{"compound": "Ir5Pt6Zn4 (0001)", "space_group": "P3m1, trigonal", "method": "ML-RPBE", "RPBE adsorption energy of H [eV]": -0.2}
{"compound": "RuRh4Pt5", "space_group": "P4/mmm", "system": "(111) surface", "method": "ML-r²SCAN", "adsorption energy E_ads of O at the r2SCAN level [eV]": 0.1}
{"compound": "Ti5Ir4 (10-13)", "space_group": "P-3m1, trigonal", "method": "ML-RPBE", "RPBE adsorption energy of H [eV]": -0.7}
{"compound": "Rh4InAl (001)", "space_group": "P4/nmm, tetragonal", "method": "ML-RPBE", "RPBE adsorption energy of H [eV]": -0.2}